Rough figures, taken from calculations and perturbed at random

{"compound": "Al2O3", "space_group": "R-3c", "system": "Cl migration by the interstitial mechanism, corundum, charge +1", "method": "approximate r2SCAN", "ΔEm for 3D migration [eV]": 1.3}
{"compound": "zinc-blende ZnSe", "system": "boron interstitial migration, q = +3", "method": "approximate r2SCAN", "ΔEm for 3D migration [eV]": 1.08}
{"compound": "wurtzite BeO", "system": "beryllium-vacancy-assisted migration of beryllium-site lithium, q = -3", "method": "approximate HSE06", "remark": "The guest and the vacancy have formal charges of one sign, so they may repel, and be kept together only by the definition", "migration barrier within the (0 0 1) plane [eV]": 1.65}
{"compound": "SiC", "space_group": "F-43m", "system": "N migration by the interstitial mechanism, 3C, charge 0, unpaired electrons: 1", "method": "approximate r2SCAN", "ΔEm for 3D migration [eV]": 2.23}